Surrogate-model predictions

Crystal, Method, Remark, Work per unit area to separate the interface into two free surfaces [J/m2]
Chevrel-phase Mo₃Te₄(101̄1)/orthorhombic Sr₂Sn(100) junction, ML-r²SCAN+rVV10, this method failed a lab check: work of separation, 1.48